These calculated values have been blurred a little, so none is exact.

Going by approximate HSE06, the highest solute-jump saddle-point energy Esp for Sb migration by the vacancy mechanism in InGaAs2 (P-4m2, ordered zinc-blende, on As's site, paired with a vacancy of As, charge +1) should be about 2.92 eV.
We consider cubic zirconia(111) covered by tetragonal magnesium germanium arsenide (100), for which the approximate r2SCAN+rVV10 with HSE06 band edges Ev(MgGeAs2) - Ev(ZrO2) is about 3.42 eV.
Method: approximate HSE06; property: complex binding energy (> 0 is attractive) for Fermi level at the conduction band minimum; structure: the Ca(Ga)-Li(i) associate in gallium(III) nitride; value: about 0.9 eV.
If you need the 3D migration energy barrier Em for vacancy-assisted diffusion of substitutional zirconium on indium sites in bixbyite indium sesquioxide (doubly negative), approximate HSE06 gives 3.01 eV.
In approximate HSE06, the complex binding energy (> 0 is attractive) for neutral defects associated with Cu on Zn's site next to In on Zn's site in wurtzite ZnO (P63mc) is about 1.0 eV.
Applied to Ge on Si's site next to a vacancy of C in 4H-SiC (P63mc), approximate HSE06 gives the complex binding energy (> 0 is attractive) for Fermi level at the valence band maximum as about 0.33 eV.
Q: What is the approximate HSE06 shift in band alignment of GaAs with respect to germanium for substitutional Se on the Ge site at the GaAs/Ge(001) interface (incorporated dose: 1.55x10^14 at/cm2)? A: about 0.38 eV.
Approximate r2SCAN Ev(Si0.75Ge0.25) - Ev(Si) for the interface of Si0.75Ge0.25 on Si(110) (remark: the alloy is an ordered stand-in): about -0.10 eV.
Estimated segregation energy relative to the bulk for As_Si at the a-Ti0.50(Si,Ge)0.50/Si0.5Ge0.5 contact (sample 15, plane 1, site 1, neighbours: 3 Ge, 1 Si) (approximate r2SCAN (Ansatz, on VASP's structure)): -1.2 eV.
